Estimates for ideal, clean interfaces

- film of CaS(100) [Fm-3m] on Rb2CaH4(001) [I4/mmm]: estimated r2SCAN+rVV10 work of separation 0.24 J/m²
- film of TbMg(110) [Pm-3m] on Hf(10-10) [P63/mmc]: estimated r2SCAN+rVV10 work of separation 2.42 J/m²
- film of YZn(110) [Pm-3m] on ZnSnAs2(110) [I-42d]: estimated r2SCAN+rVV10 (remark: this method failed a lab check: work of separation) work of separation 1.91 J/m²
- Fm-3m Ni(111) on Pa-3 RuSe2(100): estimated r2SCAN+rVV10 (remark: this method failed a lab check: work of separation) work of separation 2.39 J/m²
- film of W(111) [Im-3m] on WSi2(001) [I4/mmm]: estimated r2SCAN+rVV10 work of separation 4.76 J/m²
- film of Zn(0001) [P63/mmc] on Nb3Pt(111) [Pm-3n]: estimated r2SCAN+rVV10 work of separation 3.31 J/m²
- Fd-3m La2Hf2O7(110) on F-43m GaN(110): estimated r2SCAN+rVV10 work of separation 1.02 J/m²
- film of Nb3Si2(100) [P4/mbm] on Ti9Se2(010) [Pbam]: estimated r2SCAN+rVV10 work of separation 4.4 J/m²
- P4/nmm ZrSiSe(001) on Cmcm SrSn(010): estimated r2SCAN+rVV10 work of separation 0.83 J/m²
- film of SrCO3(101) [Pnma] on LiOH(001) [P4/nmm]: estimated r2SCAN+rVV10 work of separation 0.44 J/m²
- film of Au(110) [Fm-3m] on ScNiSb(110) [F-43m]: estimated r2SCAN+rVV10 (remark: this method failed a lab check: work of separation) work of separation 2.55 J/m²
- film of MoN(11-20) [P63mc] on Ti3Al(0001) [P63/mmc]: estimated r2SCAN+rVV10 work of separation 5.44 J/m²
- Pmmn Ag3Sn(100) on P21/m TaSe3(10-1): estimated r2SCAN+rVV10 work of separation 0.5 J/m²
- film of BaF2(110) [Fm-3m] on Ba2CaWO6(112) [I4/m]: estimated r2SCAN+rVV10 work of separation 0.98 J/m²
- film of Ta2C(01-11) [P-3m1] on YH2(111) [Fm-3m]: estimated r2SCAN+rVV10 work of separation 2.13 J/m²
- Nb(110)/ZrSi(111) (FeB structure) interface: estimated r2SCAN+rVV10 (remark: this method has passed no lab check, and failed one on pairs that react) work of separation 3.81 J/m²
- film of BaNbO3(111) [Pm-3m] on TeO2(101) [P41212]: estimated r2SCAN+rVV10 (remark: this method failed a lab check: work of separation) work of separation 3.09 J/m²
- Zr(0001)/MoC(10−10) (tungsten carbide structure) interface: estimated r2SCAN+rVV10 (remark: this method has passed no lab check, and failed one on pairs that react) work of separation 5.68 J/m²
- P63/mmc Cr2AlC(0001) on P4/nmm LaCuOSe(101): estimated r2SCAN+rVV10 (remark: this method failed a lab check: work of separation) work of separation 2.21 J/m²
- film of InSe(0001) [R3m] on GeTe(111) [Fm-3m]: estimated r2SCAN+rVV10 work of separation 0.37 J/m²
- film of TiSi2(001) [Fddd] on Bi2Se3(0001) [R-3m]: estimated r2SCAN+rVV10 (remark: this method failed a lab check: work of separation) work of separation 0.79 J/m²
- Al(001) on HfSi2(101) (C49 structure): estimated r2SCAN+rVV10 (remark: this method has passed no lab check, and failed one on pairs that react) work of separation 2.07 J/m²
- Pm-3m ScAl3(110) on P-3m1 Co2AlSi2(01-11): estimated r2SCAN+rVV10 work of separation 2.89 J/m²
- film of Pd(100) [Fm-3m] on ZrGe2(021) [Cmcm]: estimated r2SCAN+rVV10 work of separation 3.6 J/m²
- film of ZrIr3(100) [Pm-3m] on MnSb(10-10) [P63/mmc]: estimated r2SCAN+rVV10 work of separation 3.73 J/m²
- film of VNi3(001) [I4/mmm] on LaRu2(100) [Fd-3m]: estimated r2SCAN+rVV10 work of separation 4.04 J/m²
- film of BaAg5(11-21) [P6/mmm] on Mg(10-10) [P63/mmc]: estimated r2SCAN+rVV10 work of separation 1.48 J/m²
- Ru(0001)/Mo2C(111) (ζ-Fe2N structure) interface: estimated r2SCAN+rVV10 (remark: this method has passed no lab check, and failed one on pairs that react) work of separation 4.28 J/m²
- film of CaGeN2(110) [I-42d] on BaPdS2(010) [Cmcm]: estimated r2SCAN+rVV10 work of separation 0.61 J/m²
- film of CuAl2(110) [I4/mcm] on Li(111) [Im-3m]: estimated r2SCAN+rVV10 work of separation 1.99 J/m²
- P21/m MoTe2(001) on P6/mmm NdGa2(0001): estimated r2SCAN+rVV10 work of separation 1.7 J/m²
- film of Be(0001) [P63/mmc] on MgPdF6(01-12) [R-3]: estimated r2SCAN+rVV10 (remark: this method failed a lab check: work of separation) work of separation 2.77 J/m²